{"compound": "ordered Ge₀.₅Si₀.₅Se₂", "space_group": "P-42m", "system": "Ge–Si exchange defect, charge: 0", "method": "ML-r²SCAN+rVV10", "energy to exchange two nearby atoms [eV]": 0.03}
{"compound": "amorphous B₂₄Fe₁₆W₆₀ alloy", "method": "ML-r²SCAN", "remark": "a learned potential made the glass; the modulus is about 15% above a fully relaxed glass's", "Young's modulus [GPa]": 251}
{"compound": "Ga₅Ta₃", "space_group": "P2₁/m", "method": "ML-r²SCAN+rVV10", "formation energy [eV per atom]": -0.22}
{"compound": "ordered Ga₆SiTe₁.₅Se₆.₅", "space_group": "Cc", "method": "ML-r²SCAN+rVV10", "mean electron effective mass [electron masses]": 0.35}
{"compound": "Ba₂La₇N₆O₁₃Pd₂Sb₃", "space_group": "P-1", "method": "ML-r²SCAN", "mean electron effective mass [electron masses]": 2.76}
{"compound": "Be₂O₁₂SbTaW₂", "space_group": "P-1", "method": "ML-r²SCAN+U", "hole mass [m_e]": 3.9}
{"compound": "cubic ScPt₃(100)/orthorhombic Bi₂O₂S(110) contact, coincidence cell 3", "method": "ML-r²SCAN+rVV10 with HSE06 band edges", "remark": "this method failed a lab check", "electron barrier [eV]": -0.37}
{"compound": "AgBr₄GeNa", "space_group": "Imma", "method": "ML-r²SCAN+rVV10", "hole mass [m_e]": 1.42}
{"compound": "ZrSi₂ on ZnO(000-1)", "method": "ML-r²SCAN with HSE06 band edges", "remark": "this method failed a lab check", "electron barrier [eV]": 0.25}
{"compound": "Cu₆FeGa", "space_group": "P6₃/mmc", "method": "ML-r²SCAN", "plasma frequency [eV]": 4.01}
{"compound": "a-La₀.₄₅Sr₀.₃₉Ti₀.₀₈Si₀.₀₈O₁.₃₈₅", "method": "ML-r²SCAN", "remark": "a learned potential made the glass", "formation energy [eV/atom]": -3.27}
{"compound": "Mg3MnAs", "space_group": "Pmmn", "method": "ML-r²SCAN", "shear modulus [GPa]": 30.6}
{"compound": "C49 HfGe₂(021)/rhombohedral Y₆WO₁₂(11-20) contact", "method": "ML-r²SCAN+rVV10 with HSE06 band edges", "remark": "this method failed a lab check", "electron barrier [eV]": 1.33}
{"compound": "PdGa₅ on c-BN(001)", "method": "ML-r²SCAN", "interface energy [J/m²]": 4.17}
{"compound": "amorphous Si60Al28Zr12 oxide", "method": "ML-r²SCAN+rVV10", "remark": "a learned potential made the glass", "formation energy [eV/atom]": -3.08}
{"compound": "YRhP", "space_group": "I41md", "method": "ML-r²SCAN", "bulk modulus [GPa]": 142}
{"compound": "As in the Ta matrix (T = 500 K)", "method": "ML-r²SCAN", "free energy of segregation to grain boundaries [eV]": -1.44}
{"compound": "AmGa₃Li₃Sb₅Zr₁₀", "space_group": "P4/mmm", "method": "ML-r²SCAN", "shear modulus [GPa]": 52}
{"compound": "lithium indium disulfide", "space_group": "I-42d", "method": "ML-r²SCAN", "shear modulus [GPa]": 17.7}
{"compound": "a-In₁₅Sb₁₈Se₆₇", "method": "ML-r²SCAN+rVV10", "remark": "a learned potential made the glass", "Young's modulus [GPa]": 23.2}
{"compound": "TlCu3Se2", "space_group": "Ibam", "method": "ML-HSE", "estimated band gap [eV]": 0.90}
{"compound": "Fe₁₁MgTi₄", "space_group": "I4/mmm", "system": "(111) face", "method": "ML-r²SCAN", "surface energy [J/m²]": 2.29}
{"compound": "amorphous Ge71Zr19P10 oxide", "method": "ML-r²SCAN+rVV10", "remark": "a learned potential made the glass", "density [g/cm³]": 3.86}
{"compound": "amorphous Ag31In13Se40Sn16", "method": "ML-r²SCAN+rVV10", "remark": "a learned potential made the glass", "Young's modulus [GPa]": 36.2}